Machine-learning estimates, not calculations

Task: estimate the ML-r²SCAN+rVV10 result for cubic Ar(100) with a tetragonal ZnF2(110) overlayer.
Answer: W_sep 0.13 J m⁻²

Q: What does ML-r²SCAN+rVV10 give for F-43m ZnTe(110) on P-4m2 CdZnTe2(001) [zincblende (100)]?
A: The W_sep is 0.24 J m⁻².

Q: What does ML-r²SCAN+rVV10 give for cubic Sc4C3(110) with a cubic Nb3Pt(110) overlayer (remark: this method failed a lab check: work of separation)?
A: The W_sep is 4.2 J m⁻².

Q: What does ML-r²SCAN+rVV10 give for monoclinic Ni3Sn4(001) with a cubic Mo(110) overlayer?
A: The W_sep is 3.56 J m⁻².

Task: estimate the ML-r²SCAN+rVV10 result for rhombohedral CuAlO2(01-12) with an orthorhombic Ag2SeO4(011) overlayer.
Answer: W_sep 1.13 J m⁻²

Task: estimate the ML-r²SCAN+rVV10 result for tetragonal Cr5B3(101) with a cubic YAg(100) overlayer.
Answer: W_sep 3.88 J m⁻²

Task: estimate the ML-r²SCAN+rVV10 result for P42/mnm FeF2(001) on P42/mnm SnO2(100).
Answer: W_sep 1.18 J m⁻²

Task: estimate the ML-r²SCAN+rVV10 result for trigonal Se(10-10) with an orthorhombic GeS(100) overlayer.
Answer: W_sep 0.3 J m⁻²

Task: estimate the ML-r²SCAN+rVV10 result for R-3m TlBiS2(10-14) on P42/mnm ZnF2(101).
Answer: W_sep 0.61 J m⁻²

Task: estimate the ML-r²SCAN+rVV10 result for tetragonal BaS3(100) with a cubic Cu(111) overlayer (remark: this method failed a lab check: work of separation).
Answer: W_sep 1.59 J m⁻²

Q: What does ML-r²SCAN+rVV10 give for orthorhombic SnWO4(010) with a tetragonal Mo2B(101) overlayer (remark: this method failed a lab check: work of separation)?
A: The W_sep is 1.84 J m⁻².

Q: What does ML-r²SCAN+rVV10 give for Fd-3m TiW(110) [bcc (110)] on Fd-3m YPt2(110)?
A: The W_sep is 4.3 J m⁻².

Q: What does ML-r²SCAN+rVV10 give for cubic CsHgF3(100) with a monoclinic Pd7Se2(10-1) overlayer (remark: this method failed a lab check: work of separation)?
A: The W_sep is 1.3 J m⁻².

Task: estimate the ML-r²SCAN+rVV10 result for Pm-3m TbHg(111) on P63/mmc V2AlC(0001).
Answer: W_sep 3.3 J m⁻²

Q: What does ML-r²SCAN+rVV10 give for cubic TmAu(110) with a hexagonal PtSb(10-10) overlayer?
A: The W_sep is 2.11 J m⁻².

Q: What does ML-r²SCAN+rVV10 give for P4/mmm MnIr(110) on R-3m RbLaSe2(0001) (remark: this method failed a lab check: work of separation)?
A: The W_sep is 0.38 J m⁻².

Q: What does ML-r²SCAN+rVV10 give for cubic TbN(100) with a hexagonal VP(10-10) overlayer (remark: this method failed a lab check: work of separation)?
A: The W_sep is 1.42 J m⁻².

Q: What does ML-r²SCAN+rVV10 give for 4H SiC(0001)A with a cubic LuMg(111) overlayer (remark: this method failed a lab check: work of separation)?
A: The W_sep is 4.42 J m⁻².

Task: estimate the ML-r²SCAN+rVV10 result for monoclinic SrBi2O4(100) with a cubic InTe(100) overlayer (remark: this method failed a lab check: work of separation).
Answer: W_sep 0.32 J m⁻²

Task: estimate the ML-r²SCAN+rVV10 result for tetragonal Ca4P2O(001) with a tetragonal SnO2(100) overlayer.
Answer: W_sep 0.94 J m⁻²

Q: What does ML-r²SCAN+rVV10 give for P63/mmc WB2(0001) on Fm-3m ScSe(100)?
A: The W_sep is 2.47 J m⁻².

Q: What does ML-r²SCAN+rVV10 give for cubic ThGe(100) with a cubic Cu15Si4(100) overlayer?
A: The W_sep is 2.31 J m⁻².

Task: estimate the ML-r²SCAN+rVV10 result for hexagonal InGaO3(0001) with an orthorhombic YGe(111) overlayer (remark: this method failed a lab check: work of separation).
Answer: W_sep 2.09 J m⁻²

Q: What does ML-r²SCAN+rVV10 give for orthorhombic CaSnO3(100) with an orthorhombic SrHfO3(001) overlayer?
A: The W_sep is 3.36 J m⁻².